Estimated by a model fitted to DFT

compound  method  remark  work of separation [J/m²]
Pm-3m RbMnF3(100)/F-43m InP(100) stack  surrogate r2SCAN+rVV10  -  0.91
film of Ni(111) on SrSnO3(001)  surrogate r2SCAN+rVV10  this method failed a lab check: a work of adhesion's change between two substrates  1.95
Cmcm SrSn(010)/P2/c MgWO4(010) stack  surrogate r2SCAN+rVV10  this method failed a lab check: work of separation  0.99
P4/mcc NbTe4(110) on P4/nmm SnO(001)  surrogate r2SCAN+rVV10  this method failed a lab check: work of separation  0.23
Fm-3m RbI(100) on I4/mmm SnF4(001)  surrogate r2SCAN+rVV10  -  0.15
Cmcm Nb2B3(010) on Fm-3m LiCl(100)  surrogate r2SCAN+rVV10  this method failed a lab check: work of separation  0.46
Pm-3m TbHg(110)/Pm-3m LuPd(100) stack  surrogate r2SCAN+rVV10  -  2.4
I4/mcm V5Si3(110) on C2/m Pt3Si(10-1)  surrogate r2SCAN+rVV10  -  4.4
P63/mcm Hf5Ge3(10-10)/P4/mbm Nb3Si2(110) stack  surrogate r2SCAN+rVV10  -  4.2
Fm-3m HfN(100)/P4/nmm LaSF(001) stack  surrogate r2SCAN+rVV10  this method failed a lab check: work of separation  1.14
Pnma Nb2C(201)/Im-3m W(110) stack  surrogate r2SCAN+rVV10  -  4.6
P63/mmc Hf(0001)/R-3m RbLuO2(10-14) stack  surrogate r2SCAN+rVV10  this method failed a lab check: work of separation  1.17
Im-3m Li(100)/Pm-3m LaCd(110) stack  surrogate r2SCAN+rVV10  -  1.22
Im-3m Ta(100) on P-4m2 InGaSb2(100) [zincblende (110)]  surrogate r2SCAN+rVV10  this method failed a lab check: work of separation  2.78
I-42m V3S(100)/F-43m GaP(110) stack  surrogate r2SCAN+rVV10  this method failed a lab check: work of separation  2.31
P63/mmc Mg(0001)/Pnnm InS(010) stack  surrogate r2SCAN+rVV10  this method failed a lab check: work of separation  1.24
P42/mnm RuO2(101)/Im-3m Fe(100) stack  surrogate r2SCAN+rVV10  -  3.65
film of Pb(111) on Ti-terminated TiB2(0001)  surrogate r2SCAN+rVV10  this method has passed no lab check, and failed one on pairs that react  2.92
Im-3m K(111)/F-43m GaP(111)B stack  surrogate r2SCAN+rVV10  this method failed a lab check: work of separation  1.47
Pnnm FeAs2(001)/P63mc InN(10-10) stack  surrogate r2SCAN+rVV10  -  1.89
F-43m SiC(100)/P63/mmc LaSeF(10-12) stack  surrogate r2SCAN+rVV10  -  2.34
Pmn21 WTe2(001)/P63mc BeO(10-10) stack  surrogate r2SCAN+rVV10  this method failed a lab check: work of separation  0.31
Cmcm TaB(010)/P63/mcm Sc5Si3(10-10) stack  surrogate r2SCAN+rVV10  -  3.99
I41/amd TbVO4(100)/P-62m CaAgAs(0001) stack  surrogate r2SCAN+rVV10  -  1.1